Estimates, from a fitted model

# ML-estimated bandgap [eV]; ML-estimated atomic volume [Å³]; ML-estimated thermal conductivity κ [W m⁻¹ K⁻¹]; ML-estimated highest Raman-active frequency [cm⁻¹]
La0.54In0.46N 1.72, 16.1, 4.81, 586
AlAs0.03Sb0.97 1.63, 29, 28.1, 336
Cs2AgBi0.2Sb0.8F6 3.57, 20, 0.489, 479
NdBr0.7Cl0.3O 4.84, 19.8, 2.40, 499
Hg3As0.5Sb0.5ClS4 2.34, 24, 0.379, 410
Ta0.95Sb0.05O2 0.40, 12.1, 3.08, 790
monoclinic Cu2O5 (P21/c) 1.36, 11.3, 9.2, 887
CaSe3 1.47, 25, 1.30, 263
AgI0.97Br0.03 2.73, 33, 0.246, 120
BaCs2SeI2F6 2.91, 26, 0.53, 481
Na2Si5NiSnO13 4.47, 12.9, 1.75, 1140
PAg6Se5Cl 1.59, 23, 0.226, 398
CsGeF3 5.20, 22, 0.93, 538
hexagonal Na0.1Zn1.5Pt0.5Au0.9N3 (P63mc) 1.38, 13.0, 6.5, 875
Co2.74Fe0.26O4 1.44, 9.5, 9.0, 674
LaGe2Tl2S7 2.44, 26, 0.58, 434
Eu2Mn0.4Zn0.6Ge2S6O 2.51, 23, 1.30, 591
Mg0.43SiMn0.57N2 3.68, 10.8, 10.7, 963
Li0.86Ag0.14InS2 2.66, 21, 2.14, 382
orthorhombic Y2Ba3P4S16 (Pbcn) 3.38, 25, 1.02, 593
Ba2YOs0.4Re0.6O6 1.00, 14.7, 2.49, 782
ReSrH9 3.73, 9.7, 2.23, 2084
GaYHg2S5 2.31, 23, 0.83, 390
CdSmCsS3 3.11, 29, 1.02, 307